Compound & Functional & Remark & Mean coordination number ⟨r⟩ \\
\hline
amorphous Zr$_{71}$Fe$_{17}$Y$_{12}$ & ML-r²SCAN & a learned potential made the glass & 12 \\
amorphous N26Si55Mo12B7 & ML-r²SCAN & a learned potential made the glass & 6 \\
amorphous Si78Ta22 at 2.360 g/cm³ & ML-r²SCAN+rVV10 & a learned potential made the glass; the potential biases the coordination & 5 \\
amorphous As14Ge24Se62 & ML-r²SCAN+rVV10 & a learned potential made the glass & 3 \\
amorphous C94H6 at 2.359 g/cm³ & ML-r²SCAN+rVV10 & a learned potential made the glass; the potential biases the coordination & 3 \\
amorphous Se$_{59}$Sb$_{22}$S$_{14}$Ge$_{5}$ & ML-r²SCAN+rVV10 & a learned potential made the glass & 2 \\
amorphous Se$_{53}$In$_{24}$Ge$_{23}$ & ML-r²SCAN+rVV10 & a learned potential made the glass & 3 \\
amorphous Se$_{90}$Sn$_{6}$Sb$_{4}$ & ML-r²SCAN+rVV10 & a learned potential made the glass & 2 \\